Machine-learning estimates for known or invented materials.

When Ca1 Cr3 F12 K4 (R-3, #148) is calculated with ML-r2SCAN+rVV10, the electron effective mass is 7 electron masses.

When bilayer Au2Se3O10 is calculated with ML-r2SCAN+rVV10 (remark: this method failed a lab check), the work of separation is 0.40 J/m².

When Cl on O's site in CaNb2O6 (Pbam) is calculated with ML-DD-RSH-CAM (remark: further charges may be stable), the transition level above valence band (+1/0) is 4.5 eV.

When the KTa0.5Sb0.5O3/AgNb0.25Sb0.75O3 heterojunction, pseudomorphic on LaAl0.75Ga0.25O3(001) is calculated with an ML model of a dielectric-dependent hybrid with spin–orbit coupling (remark: this method failed a lab check), the hole barrier from the first layer into the second is -1.3 eV.

When amorphous SiPOx (Si:P = 54:46) is calculated with ML-r2SCAN+rVV10 (remark: a learned potential made the glass), the formation energy is -2.6 eV/atom.

We ran ML-r2SCAN on a learned potential's paths on Cd_i diffusion in Cd4 Se1 Te3 (P-43m, #215) (ion charge: 2, path: the easiest) and found that its migration barrier is 0.5 eV.

When Au9 Mg3 Rh2 (Immm, #71) is calculated with ML-DFT (r2SCAN), the formation energy is -0.3 eV per atom.

When La1 P1 S3 (Pna21, #33) is calculated with ML-DFT (r2SCAN), the estimated band gap is 1.7 eV.

When HfSi on top of α-Ga2O3(0001) is calculated with ML-DFT (r2SCAN), the interface energy is -2.9 J/m².

We ran ML-DFT (r2SCAN) on Lu and Sn on each other's sites in Lu1 O5 Sc1 Sn1 (P-3, #147) (charge: 0) and found that its energy to exchange two nearby atoms is 1.4 eV.

When amorphous Si53Al47 oxynitride with 27% N is calculated with ML-DFT (r2SCAN) (remark: a learned potential made the glass), the formation energy is -2.4 eV/atom.

We ran ML-r2SCAN on a learned potential's paths on migration of the Si vacancy in Ca4 O2 Si1 (Pmn21, #31) (ion charge: 2, path: the easiest) and found that its migration barrier is 1.7 eV.

When Bi4 Ir2 Li1 O11 (Pm, #6) is calculated with ML-r2SCAN+rVV10, the estimated band gap is 0.0 eV.

We ran ML-r2SCAN+rVV10 with HSE06 band edges on the Pt3Sn(111)/YPO4(100) interface and found that its electron barrier is 4.2 eV.

We ran ML-DFT (r2SCAN) on PtSc on amorphous HfSiO4 (remark: a learned potential made the glass) and found that its unrelaxed work of separation is 2.1 J/m².

We ran ML-DFT (r2SCAN) on the (112) surface of AgGeSiP3 (Cm) and found that its surface energy is 0.7 J/m².

We ran ML-DFT (r2SCAN) on amorphous Co–Si–B (71 at.% Co, 18 at.% Si and 11 at.% B) (remark: a learned potential made the glass) and found that its formation energy is -0.1 eV/atom.

When amorphous Zn12Sb50Te38 is calculated with ML-DFT (r2SCAN) (remark: a learned potential made the glass), the static dielectric constant is 38.

We ran ML-r2SCAN+rVV10 on amorphous Si-Mg-O-N (cation ratio Si:Mg = 50:50, N/(N+O) = 0.12) (remark: a learned potential made the glass) and found that its formation energy is -2.7 eV/atom.

We ran ML-DFT (r2SCAN) on As1 Ba4 Bi1 O9 Ta2 (P4/nbm, #125) and found that its electron effective mass is 0.4 electron masses.

We ran ML-DFT (r2SCAN) on LaRh2 on top of InGaP2(001) and found that its interface energy is -0.7 J/m².

When the tetragonal Zr2Si(101)/orthorhombic ScAlO3(100) contact is calculated with ML-r2SCAN+rVV10 with HSE06 band edges (remark: this method failed a lab check), the electron barrier is 2.0 eV.

We ran ML-r2SCAN+rVV10 on Ba4SrMoAs2P (I-4) and found that its bulk modulus is 32 GPa.

We ran an ML model of a learned potential on amorphous Sr-Si-Ta-O-N (cation ratio Sr:Si:Ta = 54:38:8, N/(N+O) = 0.12) and found that its density is 4.2 g/cm³.

When a (0001)-oriented Ga2 La4 Zn1 surface (R-3m, #166) is calculated with ML-DFT (r2SCAN), the work function is 2.5 eV.

We ran ML-r2SCAN+rVV10 with HSE06 band edges on the face-centered cubic Pt(111)/orthorhombic ScAlN2(100) [wurtzite (11-20)] contact, coincidence cell 4 (remark: this method failed a lab check) and found that its electron barrier is 2.6 eV.

When a V_Li center in B13 Li1 Si2 (Imma, #74) is calculated with ML-r2SCAN with HSE06 band edges (remark: further charges may be stable), the transition level above valence band (0/-1) is 0.3 eV.

We ran ML-r2SCAN+U+rVV10 on Ba1 Cr1 O6 Sb1 (Pm, #6) and found that its shear modulus is 39 GPa.

When a (01-1)-oriented Hf3 Mo1 N6 surface (P1, #1) (from the bulk band edges) is calculated with ML-hybrid DFT (HSE06), the ionization energy is 5.9 eV.

When RhSn on SiGe(110) is calculated with ML-r2SCAN with HSE06 band edges (remark: this method failed a lab check), the electron barrier is 0.8 eV.

We ran ML-r2SCAN+rVV10 on the ZrTe2/1L Bi2Te3 contact and found that its unrelaxed work of separation is 0.3 J/m².

We ran ML-r2SCAN+D3 on amorphous Sb6Ge5Se89 (remark: a learned potential made the glass) and found that its formation energy is 0.0 eV/atom.